ML estimates for real and hypothetical materials.

[ML-r2SCAN] Sr24Ca24MnSb16Pd7 (P-62m), (11-21) surface: specific surface energy = 0.65 J m-2
[ML-r²SCAN+rVV10] ZrTaTeS2 (P1), (111) surface: specific surface energy = 0.76 J m-2
[ML-r2SCAN] Ba3CdNb2O9 (P-3m1), (11-22) surface: specific surface energy = 1.06 J m-2
[ML-r2SCAN] RbAg(HF2)2 (I222), (103) surface: specific surface energy = 0.19 J m-2
[ML-r²SCAN+rVV10] rhombohedral Cu2O8Zn6(01-18) surface (R3m): specific surface energy = 1.27 J m-2
[ML-r2SCAN] Ca8TeS7 (Fm-3m), (211) surface: specific surface energy = 0.83 J m-2
[ML-r2SCAN] cubic Dy2TaWZn4(110) surface (Fm-3m): specific surface energy = 1.49 J m-2
[ML-r2SCAN] triclinic Ba4InSi(010) surface (P-1): specific surface energy = 0.39 J m-2
[ML-r2SCAN] tetragonal Cu3O3Y(112) surface (P4/nmm): specific surface energy = 0.80 J m-2
[ML-r2SCAN] trigonal CoP8W(0001) surface (P-31c): specific surface energy = 1.26 J m-2
[ML-r2SCAN] monoclinic Fe2Nb5W5(100) surface (C2/m): specific surface energy = 2.99 J m-2
[ML-r2SCAN] trigonal Fe4MnTi(11-20) surface (P3m1): specific surface energy = 2.36 J m-2